formula; symmetry; case; method; remark; formation energy at the VBM for charge state 0 [eV]
WZrS4; P-6m2, hexagonal; vanadium-on-W substitution, in the growth limit that most favours this defect; ML-r²SCAN+rVV10 with HSE06 band edges; further charges may be stable; 0.33